{"formula": "C28H18N4O2", "sg": "P-1", "xc": "ML-r²SCAN+rVV10", "static k value": 4.5}